ML estimates for real and hypothetical materials:

Formula  Symmetry  System  Functional  Remark  Trap level E_t − E_v (0/−1) [eV]
Ta4Co5As5  I-4  C on As's site  ML-r²SCAN with HSE06 band edges  further charges may be stable  1.1
Mg3TeSe2  Cc  V_{Se} defect  ML-r²SCAN+rVV10 with HSE06 band edges  further charges may be stable  3.1
TiS2  R-3m  O on S's site  ML-r²SCAN+rVV10 with HSE06 band edges  further charges may be stable  0.9
ScTaO4  P2/c  Ti_{Ta} defect  ML-r²SCAN with HSE06 band edges  further charges may be stable  1.1